Estimated by a model fitted to DFT

HoMg(100) on ZnAl2O4(100)
functional: ML-predicted r2SCAN+rVV10
remark: this method failed a lab check: work of separation
work of interfacial separation: 3.87 J m-2

rhombohedral CuAlO2(01-12) on AlInAs2(112) [zincblende (110)]
functional: ML-predicted r2SCAN+rVV10
work of interfacial separation: 0.92 J m-2

P6/mmm La10Si8O3(10-10) on Fm-3m Ag(100)
functional: ML-predicted r2SCAN+rVV10
work of interfacial separation: 1.77 J m-2

P4/mmm CoPt(100) on R3m InGaZnO4(11-20)
functional: ML-predicted r2SCAN+rVV10
remark: this method failed a lab check: work of separation
work of interfacial separation: 1.92 J m-2

P63/mmc C(0001) on Fm-3m PbS(111)
functional: ML-predicted r2SCAN+rVV10
remark: this method failed a lab check: work of separation
work of interfacial separation: 0.28 J m-2

SrSb2O6(10-11) on MgTiO3(0001)
functional: ML-predicted r2SCAN+rVV10
work of interfacial separation: 1 J m-2

Ca(001) in contact with La2SiO5(−101)
functional: ML-predicted r2SCAN+rVV10
remark: this method failed a lab check: a work of adhesion's change between two substrates
work of separation (WoS): 0.91 J m-2

Fm-3m Au(111) on I4/mcm Mo5Ge3(110)
functional: ML-predicted r2SCAN+rVV10
work of interfacial separation: 2.92 J m-2

V3B2(201) on CsAu(110)
functional: ML-predicted r2SCAN+rVV10
remark: this method failed a lab check: work of separation
work of interfacial separation: 1.36 J m-2

CoSi2(110) on Nb3Sn(110)
functional: ML-predicted r2SCAN+rVV10
work of interfacial separation: 4.34 J m-2

P4/mmm TiAl(101) on P21 HfZrO4(001) [ferroelectric hafnia (100)]
functional: ML-predicted r2SCAN+rVV10
remark: this method failed a lab check: work of separation
work of interfacial separation: 2.16 J m-2

CoPt(001) on Ta2Ni(110)
functional: ML-predicted r2SCAN+rVV10
work of interfacial separation: 5.43 J m-2